# Machine-learning estimates (not first-principles results)

According to ML-r2SCAN, NaLiThS3 (P21/m, no. 11) (remark: without LO-TO splitting) has an ω_max(Γ) of 391 cm-1.
At the ML-r2SCAN+U level, a neutral missing O atom in YBi3In4O12 (Pm, no. 6) (O-rich) shows a defect formation energy of 4.08 eV.
According to ML-r2SCAN, a-ZrO2 with a Cd3Os overlayer (remark: a learned potential made the glass; this method failed a lab check) has a metal gate effective work function of 3.87 eV.
At the ML-r2SCAN+rVV10 with HSE06 band edges level, P63/m LaBr3(10-10) on C2/m In2Ge2O7(010) shows a ΔE_v (LaBr3 relative to In2Ge2O7) of 0.59 eV.
At the ML-HSE06 level, the (21-30) surface of BiAsTe3 (P63mc) (from the bulk band edges) shows an E_vac − E_VBM of 5.06 eV.
According to ML-HSE06+D3, Sr6Ta3H8N21 (P-1, no. 2) has a formation energy from the elements of -0.71 eV per atom.
According to ML-r2SCAN+rVV10, C15H16ClN3O4 (P-1, no. 2) has a hole effective mass m_p* of 10.6 m_e.
According to ML-r2SCAN+rVV10, P-4m2 Si3Ge(210) [diamond structure (310)] on I-42d AgAlSe2(110) (remark: this method failed a lab check) has a W_sep of 1.36 J/m^2.
According to ML-r2SCAN+rVV10, Si9H10N2S2 (P-1, no. 2) has a hole effective mass m_p* of 2.69 m_e.
According to ML-r2SCAN with hybrid band edges, a-Hf2Nb2O9/Ge (remark: a learned potential made the glass; this method failed a lab check) has an electron barrier height of 1.55 eV.
According to ML-PBE0, C18H20O4 (P-1) has an estimated band-gap energy of 4.98 eV.
At the ML-r2SCAN+rVV10 with HSE06 band edges level, Mg(0001) on CuAlO2(01−12) (delafossite structure) shows a barrier height Φ_Bn of 1.27 eV.
According to ML-HSE06, a Nb dopant on a Mo site in molybdenum(IV) selenide (P63/mmc, no. 194) (remark: further charges may be stable) has an E(0/-) - E_VBM of 0.12 eV.
According to ML-r2SCAN+rVV10, the (31-1) surface plane of Ti7SeN3 (C2/c, no. 15) has a surface energy σ of 2.03 J/m^2.
According to ML-DD-RSH-CAM, a La dopant on a Ca site in CaSn(BO3)2 (R-3, no. 148) (remark: further charges may be stable) has an E(+/0) - E_VBM of 6.98 eV.
According to ML-r2SCAN+rVV10, Y2C2Te (I41/amd, no. 141) has a bulk elastic modulus of 84 GPa.